As for Si₀.₉₅Bi₀.₀₅, its ML-estimated direct gap is 0.69 electron-volts.